A fitted model's guesses for known or invented materials (not simulated directly).

compound; space group; case; method; remark; result
HfGe2 on CdS(10-10); -; -; ML-DFT-r2SCAN; -; γ_int -0.49 J/m^2
Na19LiY2Cd3(11-1) surface; C2/m, no. 12; -; ML-r2SCAN+rVV10; -; surface formation energy 0.32 J/m^2
Ba3P2Se8; P2_1/c, no. 14; N substitutional on Se (N_Se), in the growth that favours it most; ML-r2SCAN+rVV10 with HSE06 band edges; further charges may be stable; defect formation energy with EF halfway between the VBM and CBM 2.35 eV
TaPd3 on Si(001), with segregated Se; -; -; ML-DFT-r2SCAN; -; γ_int 0.20 J/m^2